Machine-learning estimates, not calculations

{"compound": "molybdenite (MoS2)", "space_group": "P63/mmc", "system": "one In atom in place of a host Mo atom immediately neighbouring substitutional Sb on the Mo site", "method": "ML-HSE06", "remark": "shallow levels aren't counted", "ε(-1/-2) referenced to the valence band edge [eV]": 0.27}
{"compound": "cubic diamond (C)", "system": "nearest-neighbor pair of a N atom at an interstitial site and B substituting for C", "method": "estimated HSE06", "remark": "shallow levels aren't counted", "location of ε(0/-1) above the valence band edge [eV]": 3.06}